# A fitted model's guesses for real and hypothetical materials (not simulated directly)

* YScGa4 in P63/mcm, hexagonal: ML-r2SCAN meta-GGA vibrational contribution to the free energy at 200 K 3 meV/atom
* Ag2SiS3 in Cmc21: ML-r2SCAN meta-GGA vibrational contribution to the free energy at 200 K 10 meV/atom
* Ba2OS in R-3m: ML-r2SCAN+rVV10 vibrational contribution to the free energy at 200 K -2 meV/atom
* K6CoS4 in P63mc, hexagonal: ML-r2SCAN meta-GGA vibrational contribution to the free energy at 200 K 1 meV/atom
* YHfAl2In6Cu6Si2 in R3m: ML-r2SCAN meta-GGA vibrational contribution to the free energy at 200 K 4 meV/atom
* ZrTa15ZnC17 in Immm, orthorhombic: ML-r2SCAN meta-GGA vibrational contribution to the free energy at 200 K 57 meV/atom
* BaYGa3O7 in Cmm2, orthorhombic: ML-r2SCAN meta-GGA vibrational contribution to the free energy at 200 K 50 meV/atom
* SrSn3Cl8 in Pm-3m, cubic: ML-r2SCAN+rVV10 vibrational contribution to the free energy at 200 K -17 meV/atom
* Ba3SrCd8P8 in Cm, monoclinic: ML-r2SCAN meta-GGA vibrational contribution to the free energy at 200 K -3 meV/atom
* YCa2Cr3S8 in Cm, monoclinic: ML-r2SCAN meta-GGA vibrational contribution to the free energy at 200 K 26 meV/atom
* BaLaBi in I4/mmm, tetragonal: ML-r2SCAN+rVV10 vibrational contribution to the free energy at 200 K -36 meV/atom
* SrLa2Te2Se2 in Cccm, orthorhombic: ML-r2SCAN+rVV10 vibrational contribution to the free energy at 200 K -17 meV/atom